Machine-learning estimates for known or invented materials:

Sr4Si3P4O12 [Pbam] | ML-DFT-r2SCAN | ion-clamped dielectric constant (r²SCAN) 3.30
Y3Cu4Pd4 [Immm] | ML-DFT-r2SCAN | Drude plasma frequency 3.93 eV
interface between Rh(111) and LaScO3(010) (orthorhombic perovskite structure) | ML-r2SCAN+rVV10 (remark: this method failed a lab check) | separation work 1.52 J/m²
Y3OPS2 [C2/m] | ML-DFT-r2SCAN | ε(0) 15.9
In5Te4S4 [C2/m] | ML-DFT-r2SCAN | Drude plasma frequency 1.80 eV
sodium manganate(VII) [Pnma], (001) surface plane, from the bulk band edges | ML-DFT-r2SCAN | ionization potential 8.12 eV
TiFe in contact with AlGaAs2(110) | ML-DFT-r2SCAN | interface energy per unit area 0.92 J/m²
Rh7Ir3Sn2 [P-3m1] | ML-DFT-r2SCAN | estimated band gap 0.00 eV
Fm-3m CaO(100) on P21/c SrNb2O6(010) | ML-r2SCAN+rVV10 (remark: this method failed a lab check) | ideal work of separation (W_sep) 1.07 J/m²
Nb3Ga4(21-37) [R-3m] | ML-DFT-r2SCAN | work function 4.30 eV
Cu16CdGa6ZrB8S32 [P1] | ML-r2SCANh | ΔEf -0.61 eV atom⁻¹
Ag2ZnIn2S5 [Cm], hydrogen at an interstitial site | an ML model of the study of a defect (r2SCAN, against HSE06's band edges, with one trapped carrier's self-interaction removed) (remark: further charges may be stable) | defect formation energy at mid-gap under the most favorable growth conditions 0.99 eV
interface of InGaSb (In fraction 0.375) with In0.125Al0.125Ga0.75Sb, strained to GaSb (001) | ML-HSE06+SOC (remark: this method failed a lab check) | conduction band lineup (In0.125Al0.125Ga0.75Sb measured from In0.375Ga0.625Sb) 0.17 eV
MnIr2S4 [P-3m1] | ML-DFT-HSE06 | estimated band gap 0.07 eV
Co2Cu5WO10 [R3] | ML-DFT-HSE06 | ΔEf -1.12 eV atom⁻¹
Cs2HfBr5Cl [Cm] | ML-r2SCAN+rVV10 | CBM effective mass 1.82 mₑ
V7SbO20(001) [P1], from the bulk band edges | ML-DFT-r2SCAN | ionization potential 8.49 eV
melt-quenched amorphous Si0.65Sr0.24Al0.11O1.705 | ML-DFT-HSE06 (remark: a learned potential made the glass) | estimated gap with tail states 5.46 eV
Sc5Al5Se2S3O30 [P312] | ML-r2SCAN, quasi-harmonic to first order | r²SCAN orientation-averaged coefficient of linear thermal expansion at room temperature 4.2 ppm/K
Tl2Au4Se3 [Pmmn] | ML-DFT-r2SCAN | valence-band hole effective mass 0.66 mₑ
ordered Sr0.4Ca0.6Ga2Ni2B [P4/mmm] | ML-DFT-r2SCAN | estimated band gap 0.00 eV
Hf6MgPt2 [P-62m] | ML-DFT-r2SCAN | estimated band gap 0.00 eV
TmCo6Ge6 [P6/mmm] | ML-DFT-r2SCAN | G-modulus 107 GPa
face-centered cubic Al(111)/cementite-type Cr3C(010) | ML-r2SCAN+rVV10 (remark: this method failed a lab check) | ideal work of separation (W_sep) 4.65 J/m²
amorphous Ge36As10Se54 | an ML model of a learned potential | density ρ 4.41 g cm⁻³
interface of In0.5Al0.125Ga0.375As0.6875P0.3125 with Al0.625Ga0.375As0.4375P0.5625, strained to InP (001) | ML-HSE06+SOC (remark: this method failed a lab check) | conduction band lineup (Al0.625Ga0.375As0.4375P0.5625 measured from In0.5Al0.125Ga0.375As0.6875P0.3125) 0.23 eV
hexagonal InN(11-20)/cubic BAs(110) heterojunction | ML-r2SCAN+rVV10 with HSE06 band edges | valence band lineup (InN measured from BAs) -1.08 eV
TaGa2Al [I-4m2] | ML-DFT-r2SCAN | resistivity ρ at 300 K 27.1 μΩ-cm
NaLiTe [P63/mmc] | ML-HSE06+D3 | estimated band gap 3.09 eV
RbCdF3 [Pm-3m] | ML-DFT-r2SCAN | estimated band gap 4.03 eV
Cs6MgSc4ZrS12(101) [P2/m] | ML-DFT-r2SCAN | ionization potential 4.08 eV
Ni5Pd3(201) [Cmmm] | ML-DFT-r2SCAN | surface energy σ 1.73 J/m²